| Compound | Method | Remark | W_sep [J/m2] |
|---|---|---|---|
| PtTe(0001) on top of MgTiO3(10-14) | ML-r2SCAN+rVV10 | this method failed a lab check | 0.39 |
| CuCl(110) on top of FeAs2(010) | ML-r2SCAN+rVV10 | this method failed a lab check | 0.67 |
| In(110) on top of YP(100) | ML-r2SCAN+rVV10 | this method failed a lab check | 0.91 |
| TiSb2(101) on top of BaTiF6(10-10) | ML-r2SCAN+rVV10 | this method failed a lab check | 0.48 |